Estimates, from a fitted model

# ML-estimated highest optical mode frequency [cm^-1]; ML-estimated Debye temperature [K]; ML-estimated total thermal conductivity [W/(m K)]; ML-estimated bulk modulus B [GPa]; ML-estimated enthalpy of formation ΔH_f [eV per atom]
barium manganese oxide Ba₅Mn₃O₁₁ | 670 368 1.6 102 -2.65
cubic Co₂O₃ (cobaltic oxide) (Ia-3) | 690 620 17 243 -1.28
magnesium zinc phosphide MgZn₂P₂ | 320 388 3.6 72 -0.55
calcium niobium copper oxide Ca₃Nb₂CuO₉ | 830 494 2.2 137 -2.91
aluminum cadmium selenide Al₄CdSe₇ | 410 246 1.4 41.8 -1.04
magnesium mercury bromide MgHg₂Br₆ | 300 119 0.56 15.7 -0.95
potassium indium phosphide K₃InP₂ | 290 225 1.5 22.5 -0.52
Ba2 O6 S1 Zn1 | 1000 347 2.0 86 -2.51